Within ML-r2SCAN meta-GGA, a (011) slab of SnNF [P2₁/c] (from the bulk band edges) is found to have an ionization potential of 6.31 eV.

A (100) slab of Zn₂Be₂MgTe₅ [I-4m2] (from the bulk band edges) was studied in ML-HSE06 hybrid DFT, where its ionization potential equals 5.65 eV.

Within ML-HSE06 hybrid DFT, the (0001) surface of CaP2O6 [P321] (from the bulk band edges) is found to have an ionization potential of 7.55 eV.

Within ML-HSE06 hybrid DFT, the (11-20) surface of CuAl2Cr3S8 [R3m] (from the bulk band edges) is found to have an ionization potential of 6.28 eV.

Within ML-HSE06 hybrid DFT, the (10-15) surface of CsAgPt3Se4 [P6/mmm] (from the bulk band edges) is found to have an ionization potential of 5.14 eV.

The (001) surface of Mg4O(PO4)2 [P21] (from the bulk band edges) was studied in ML-HSE06 hybrid DFT, where its ionization potential equals 8.24 eV.

Within ML-HSE06 hybrid DFT, a (112) slab of GaAsS₄ [Cmcm] (from the bulk band edges) is found to have an ionization potential of 6.71 eV.

A (100) slab of ordered Sc₀.₂Ga₀.₈N [Pmn2₁] (from the bulk band edges) was studied in ML-HSE06 hybrid DFT, where its ionization potential equals 5.86 eV.

Within ML-HSE06 hybrid DFT, the (010) surface of Ba4Na2PdO8 [Cmcm] (from the bulk band edges) is found to have an ionization potential of 4.13 eV.

Within ML-r2SCAN+rVV10, a (001) slab of BiBaS [Pnma] (from the bulk band edges) is found to have an ionization potential of 3.49 eV.

Within ML-HSE06 hybrid DFT, the (010) surface of ZnInGaO4 [Cmcm] (from the bulk band edges) is found to have an ionization potential of 8.66 eV.

Within ML-r2SCAN+rVV10, a (105) slab of ordered SrTe₀.₂Se₀.₈ [Immm] (from the bulk band edges) is found to have an ionization potential of 4.63 eV.